Machine-learning estimates, not calculations

According to ML-predicted DFT-r2SCAN, V_Hf-mediated In_Hf diffusion in hafnium oxide (HfO₂) [Pca2₁] (polar orthorhombic, charge state -5) has a migration barrier of 2.43 eV.
According to surrogate DFT-HSE06, a defect pair of a substitutional Ag impurity and Co at an interstitial site (Ag_Si–Coᵢ) in silicon (Si) has a binding energy (positive if they attract) (between neutral defects) of 1.4 eV.
According to ML-DFT-HSE06, Se on Si's site next to interstitial H in 3C-SiC [F-43m] has a binding energy (positive if they attract) (Se_Si(+2) + H_i(-1) → Se_Si–H_i(+1)) of 1.4 eV.
According to estimated DFT-HSE06, a defect pair of Hf replacing Al and I replacing O (Hf_Al–I_O) in alpha-alumina [R3̄c] (remark: shallow levels aren't counted) has a transition level below conduction band (+4/+3) of 7.98 eV.
At the surrogate DFT-HSE06 level, a defect pair of Sc replacing B and Si replacing B (Sc_B–Si_B) in h-boron nitride [P6₃/mmc] (remark: shallow levels aren't counted) shows a transition level above valence band (0/-1) of 3.72 eV.